We used a machine-learned model to estimate what the named method would give for every value below; these are not calculations or measurements. Some random noise has been added.

The estimated HSE result for the complex binding energy (positive means attraction) for neutral defects of a pair made of the fluorine interstitial and substitutional chromium on the zirconium site in baddeleyite (ZrO<sub>2</sub>) is about 1.6 eV.
Density functional theory with estimated r²SCAN puts the interface segregation energy (referenced to the dopant inside the semiconductor, negative if the best interface site attracts it) for Al occupying one Ge site sitting between the ZrSi2 (C49) film and the Ge(111) surface (remark: an idealized interface) at about -0.8 eV.
The interfacial dopant segregation energy obtained with estimated r²SCAN for interstitial Na at an interface site in the a-Zr0.8Sc0.2O1.9/Ge(001) stack (remark: an idealized interface; a learned potential made the glass) is -2.9 eV.
The best-site segregation energy obtained with estimated r²SCAN for an extra Sc atom between lattice sites at the junction of Ta and Si(001) (remark: an idealized interface) is -2.2 eV.
Our estimated HSE estimate of the E_b (> 0 is attractive) for neutral pair from neutral constituents for a S dopant on a N site neighboring a H dopant on a N site in wurtzite GaN is 2.1 eV.
Entry for Au at an interstitial site at the interface of a-Lu0.8Nb0.2O1.7 on Ge(001) (remark: an idealized interface; a learned potential made the glass): estimated r²SCAN segregation energy (energy change on moving the dopant from inside the semiconductor to its most stable interface site) = -1.5 eV.
The segregation energy (dopant energy at the best interface site minus that inside the semiconductor) obtained with estimated r²SCAN for a single Zr interstitial at the Si(110) face beneath a layer of ScGe (CrB type) (remark: an idealized interface) is -2.3 eV.
